orthorhombic B3SiY2 in No. 69, Si_Y–Y_Si double antisite, charge: 0 by ML-r2SCAN -> formation energy of a close antisite pair 6.5 eV
tetragonal Cu2MnPd in No. 123, Pd_Cu–Cu_Pd double antisite, charge: 0 by ML-r2SCAN -> formation energy of a close antisite pair 0.4 eV